| Formula | Space group | Theory | Im ε_inter at ħω = 0.75 eV |
|---|---|---|---|
| Bi₄Ra₈O₃ | I4/mmm | ML-r²SCAN+rVV10 | 3.4 |
| Ir4Sn3P | Pm | ML-DFT (r2SCAN) | 23 |
| Pd₂CaBaAs₂ | P3̄m1 | ML-DFT (r2SCAN) | 7 |
| YMgIr | P4/nmm | ML-DFT (r2SCAN) | 35 |
| Be₃Ni₂B | P6₃/mmc | ML-DFT (r2SCAN) | 29 |
| Lu8Zr3TiN8 | P-3m1 | ML-r²SCAN+rVV10 | 34 |
| Ga₂BaSi₂ | Cmcm | ML-DFT (r2SCAN) | 9 |
| AgPd₃Y₂Si₄ | P4̄m2 | ML-DFT (r2SCAN) | 31 |
| ZnPt₃Ir₂ | P4/mmm | ML-DFT (r2SCAN) | 92 |
| AlCuAs2 | C2221 | ML-DFT (r2SCAN) | 19 |
| KInTiTe2S | Cmcm | ML-DFT (r2SCAN) | 10 |
| GaSrP | Cmcm | ML-DFT (r2SCAN) | 4.1 |